Compound; Space group; Functional; Band strength A of the most intense IR absorption [km/mol]
SrNi2(PO4)2; P-3; ML-r2SCAN+U and HSE06; 3708
orthorhombic Ba3ZnSiN4; Pnna, orthorhombic; ML-DFT (r2SCAN); 1815
monoclinic TeS; C2, monoclinic; ML-r2SCAN+rVV10 and r2SCAN; 68
orthorhombic MgAuF5; Pbcm, orthorhombic; ML-DFT (r2SCAN); 382
InSbS2; Pnma; ML-r2SCAN+rVV10 and r2SCAN; 524
K2Rh2Ga2P4O16(OH)2; P-1; ML-DFT (r2SCAN); 2614
Ag2HfTiO5; Cmcm; ML-DFT (r2SCAN); 2370
orthorhombic TeS3O4; P212121, orthorhombic; ML-r2SCAN+rVV10 and r2SCAN; 1057
trigonal BaZnS2; P3121, trigonal; ML-DFT (r2SCAN); 300
Ba3CaMg4O8; R3; ML-DFT (r2SCAN); 1817
Ag2NiF4; C2/m; ML-DFT (r2SCAN); 259
monoclinic SrCaMg6Te8; Cm, monoclinic; ML-DFT (r2SCAN); 667
monoclinic BaCo2(PO4)2; P21/c, monoclinic; ML-r2SCAN+U and HSE06; 1630
monoclinic Mg2V2O7; P21/c, monoclinic; ML-r2SCAN+U and HSE06; 1677
orthorhombic Cs2OsO3; Cmcm, orthorhombic; ML-DFT (r2SCAN); 985
monoclinic Li2SnGeS4; Cm, monoclinic; ML-r2SCAN and HSE06; 570
orthorhombic Sr3CdCeO6; Pccm, orthorhombic; ML-PBEsol+U; 1632
monoclinic Mg5CrO8; C2/m, monoclinic; ML-r2SCAN+U and HSE06; 1995
monoclinic Sr2CoSbO6; C2/m, monoclinic; ML-r2SCAN+U and HSE06; 1505
CaGeB2S6; P1; ML-DFT (r2SCAN); 780
monoclinic La(OH)S; P21/m, monoclinic; ML-DFT (r2SCAN); 616
Zr12Sn3MoO32; I-43m; ML-DFT (r2SCAN); 8794
tetragonal YHo3V4O16; I41/a, tetragonal; ML-DFT (r2SCAN); 8255
tetragonal SrEuVO2Br2; I4mm, tetragonal; ML-r2SCAN+U and HSE06; 1209